Machine-learning estimates, not calculations

Formula & System & Functional & Result \\
\hline
CuAu-I ordered InGaAs2 & Sr at a site normally held by In and Zr occupying one Ga site on neighbouring sites, an ordered alloy & ML-predicted HSE06 & binding energy when E_F lies at the valence band's top 0.23 eV \\
α-quartz SiO2 & vacancy of O next to interstitial Fe & surrogate HSE06 & fixed-charge binding energy (q = +3) -1.43 eV \\